Calculated results with some random noise added

At the approximate HSE06 level, the Si_Hf-V_O complex in HfZrO4 in Pc (an ordered alloy) (remark: some electrons of Si_Hf(-2) may be the host's own) shows a Fermi-level-dependent binding energy at the conduction band's bottom of 0.48 eV. According to approximate HSE06, Ge on Ga's site next to Mn on Ga's site in wurtzite GaN has a binding energy (attraction positive) for Ge_Ga(+1) + Mn_Ga(+1) → Ge_Ga–Mn_Ga(+2) of -0.22 eV. According to approximate HSE06, a single F atom replacing O next to one N atom in place of a host O atom in bixbyite Sc2O3 has a E_B (neutral) of 3.26 eV. According to approximate HSE06, one N atom in place of a host S atom and a vacancy left by a missing W atom side by side in 2H-WS2 in P63/mmc has a reaction energy gain for N_S(-1) + v_W(-1) → N_S–v_W(-2) of -0.47 eV. According to approximate HSE06, the Ca-on-Al substitution and a single C atom replacing O on neighbouring sites in sapphire (Al2O3) has a pair binding energy at total charge -2 of -0.47 eV. According to approximate HSE06, Nb on Zr's site next to Sr on Zr's site in monoclinic ZrO2 (remark: the host may rearrange around Nb_Zr–Sr_Zr(+1); the host may rearrange around Sr_Zr(0)) has a binding energy (positive if they attract) (Nb_Zr(+1) + Sr_Zr(0) → Nb_Zr–Sr_Zr(+1)) of -0.16 eV. According to approximate HSE06, one Mg atom in place of a host C atom in the first coordination shell of Al occupying one C site in diamond (C) has a defect-pair binding energy for Al_C(0) + Mg_C(+1) → Al_C–Mg_C(+1) of 4.28 eV. According to approximate HSE06, substitutional Sn on the In site and one F atom in an interstitial position on neighbouring sites in InGaZnO4 in P2/m (an ordered alloy) (remark: Sn_In–F_i(+1) is lower with its parts further apart; the host may rearrange around Sn_In–F_i(+1); Sn_In–F_i can rearrange into a lower defect; F_i can rearrange into a lower defect) has a complex binding energy for total charge +1 of -0.07 eV.